Machine-learning estimates, not calculations

[surrogate hybrid DFT (HSE06)] zinc-blende GaAs, complex of a gallium vacancy and an interstitial fluorine atom: pair binding energy ((V_Ga-F_i)^{0} from V_Ga^{-} + F_i^{+}, energy cost of separating the pair) = 1.53 eV
[ML-hybrid DFT (HSE06)] monoclinic ZrO2 (P21/c), Si on Zr's site next to interstitial N: pair binding energy ((Si_Zr-N_i)^{2-} from Si_Zr^{0} + N_i^{2-}, energy cost of separating the pair) = 1.1 eV